In place of calculations or measurements, all entries below give a machine-learned model's estimate of what the named method would yield. Some random noise has been added.

When Y(0001) in contact with MoB(112) (α-MoB type) across an interface containing 1.2e15 atoms/cm² of C (remark: this method has passed no lab check, and failed one on pairs that react) is treated with surrogate r2SCAN+rVV10, the work of separation is about 2.33 J m⁻².
For a system consisting of the La-Hf pair (La_Ge–Hf_i) in zinc-blende Si0.5Ge0.5 (modeled as an ordered alloy), the surrogate HSE06 pairing energy for neutral pair from neutral constituents (positive = bound) is 2.37 eV.
For Ca(111)/TaN-ended Ta2N(-12-11) (ε-Fe2N type) with 12.7 S atoms per square nanometre between film and substrate (remark: this method has passed no lab check, and failed one on pairs that react), we find the surrogate r2SCAN+rVV10 separation energy per unit area (after relaxation, impurity kept on the side that minimizes the energy) to be 1.50 J m⁻².
Surrogate HSE06 predicts the E_bind for neutral defects (positive if bound) for the S-Sn pair (S_O–Sn_Hf) in ferroelectric orthorhombic HfO2 to be 0.7 eV.
As for a complex of a bromine-for-oxygen substitution and a rhenium-for-silicon substitution in HfSiO4 (I4_1/amd), the binding energy (positive if they attract) (between neutral defects) with surrogate HSE06 comes out at about 5.8 eV.
Next is Cu on the Ca site adjacent to vanadium on the Ca site in cubic calcium fluoride, where surrogate HSE06 puts the binding energy (positive if they attract) (between neutral defects) at about 6.23 eV.
Surrogate r2SCAN+rVV10 puts the relaxed separation work for a layer of Au(111) on a substrate of B-ended ReB2(0001) (rhenium diboride type) with 1.2e15 S atoms per square centimetre sandwiched between them (remark: this method has passed no lab check, and failed one on pairs that react) at 0.46 J m⁻².
Entry for a Mn_Si-Va_Hf pair in zircon-type hafnium silicate: surrogate HSE06 binding energy of the complex (neutral pair from neutral constituents, positive means attraction) = 3.1 eV.
With exchange and correlation described by surrogate r²SCAN, the work of separation for Be(0001)/Mo-ended MoB2(0001) (rhombohedral MoB2 type) with C at an areal density of 11.2 nm^-2 between film and substrate (remark: not checked against measurements) is 3.95 J m⁻².
According to surrogate r²SCAN, the work of separation for Sn(100) in contact with SiC(11-20) (4H structure) across an interface containing 12.1 atoms/nm² of O (remark: not checked against measurements) equals about 2.3 J m⁻².
Evaluating the impurity-modified work of separation for Ca(111) in contact with Al-ended Ti2AlC(0001) (211 MAX type) across an interface containing 4.1e14 atoms/cm² of F (remark: this method has passed no lab check, and failed one on pairs that react) with surrogate r2SCAN+rVV10 gives about 1.3 J m⁻².
For an overlayer of Ta(110) on TiSi2(010) (C54 structure) with B impurities at 7.9e14 cm⁻² at the buried interface (remark: this method has passed no lab check, and failed one on pairs that react), the relaxed work of separation expected from surrogate r2SCAN+rVV10 is about 4.6 J m⁻².
For an interface holding 11.0 S atoms per square nanometre between TiN(001) and NiSi2(110) (fluorite type) (remark: not checked against measurements), surrogate r²SCAN gives the work of separation after relaxation as 0.8 J m⁻².
